Throughout this document, values are a machine-learned model's estimates of what the named functional would produce, not calculations or measurements. Some random noise has been added.

Within the ML-predicted DFT (r2SCAN) approximation, the bulk-to-interface segregation energy for interstitial manganese at the interface of amorphous Al<sub>0.6</sub>Hf<sub>0.4</sub>O<sub>1.7</sub> on SiGe(100) (remark: an idealized interface; a learned potential made the glass) takes the value -0.19 eV.
With the ML-predicted hybrid DFT (HSE06) functional, the complex binding energy for neutral defects (isolated defects minus complex) for a complex of chlorine at an interstitial site and a substitutional selenium atom in diamond-cubic germanium works out to 1.4 eV.
Question: For Si-site Li complexed with Si-site Zn in alpha-quartz silicon(IV) oxide (P3_221, No. 154), what is the binding energy Eb (neutral pair from neutral constituents, isolated defects minus complex) in ML-predicted hybrid DFT (HSE06)? Answer: 4.3 eV.
In this work, the interface segregation energy (lowest-energy interface site minus semiconductor bulk site) for an extra zinc atom between lattice sites at the interface between amorphous Sn<sub>0.6</sub>Zn<sub>0.4</sub>O<sub>1.6</sub> and silicon(100) (remark: an idealized interface; a learned potential made the glass) at the ML-predicted DFT (r2SCAN) level is -2.5 eV.
Checked the ML-predicted hybrid DFT (HSE06) binding energy of the complex (positive = bound) for neutral pair from neutral constituents for As on Al's site next to C on O's site in α-Al2O3 (R-3c) and got about 5.63 eV.
With exchange and correlation described by ML-predicted DFT (r2SCAN), the relaxed separation work for the ruthenium(0001)/rhombohedral perovskite-type lanthanum aluminate (10-10) junction incorporating 5.0 hydrogen atoms per square nanometre (remark: not checked against measurements) is about 0.69 J m⁻².
Our ML-predicted hybrid DFT (HSE06) estimate of the trap binding energy (last interstitial only, all species neutral, positive if trapped) for the complex formed when the Li_i defect joins the InV cluster in elemental silicon-I is 1.5 eV.
The ML-predicted DFT (r2SCAN) data give the relaxed work of separation for gallium(010) deposited over 1.0e15 sulfur atoms per square centimetre on titanium dioxide (110) (rutile type) (remark: not checked against measurements) as 0.4 J m⁻².
Turning to the Ga vacancy adjacent to a Ba atom occupying a Zn lattice site in IGZO (P2/m, atomically ordered alloy), the ML-predicted hybrid DFT (HSE06) E_b (positive if bound) for neutral pair from neutral constituents amounts to 2.58 eV.
With the ML-predicted hybrid DFT (HSE06) functional, the pairing energy for neutral defects (positive if bound) for F at an interstitial site adjacent to Cl at an interstitial site (F$_{i}$–Cl$_{i}$) in hexagonal La$_2$O$_3$ works out to about 1.3 eV.
Applied to bismuth at a site normally held by Si at the interface of Au<sub>5</sub>Sn on SiGe(110) (remark: an idealized interface), ML-predicted DFT (r2SCAN) gives the segregation energy (final minus initial energy as the dopant leaves the semiconductor interior for the best interface site) as -1.51 eV.
When tin on the Ge sublattice at the interface between V<sub>3</sub>Pd and germanium(110) (remark: an idealized interface) is treated with ML-predicted DFT (r2SCAN), the bulk-to-interface segregation energy is -0.42 eV.
The short answer is that the ML-predicted hybrid DFT (HSE06) complex binding energy (positive means attraction) for neutral defects for a pair made of oxygen substituting for silicon and an interstitial fluorine atom in zinc-blende Si0.5Ge0.5 (an ordered alloy) is 1.67 eV.
Based on ML-predicted DFT (r2SCAN), the best-site segregation energy for a single tellurium atom replacing Si sitting between the ScZn film and the silicon(100) surface (remark: an idealized interface) is estimated at about -2.8 eV.
For zinc at an interstitial site at the interface between hafnium (hcp) and silicon(110) (remark: an idealized interface), we find the ML-predicted DFT (r2SCAN) dopant segregation energy (positive if the dopant prefers the semiconductor interior to every interface site) to be -2.0 eV.
Our ML-predicted DFT (r2SCAN) estimate of the relaxed interfacial work of separation for the cobalt(0001)-on-fluorite-type ceria(111) interface carrying hydrogen at a coverage of 0.43 ML (remark: not checked against measurements) is 1.1 J m⁻².
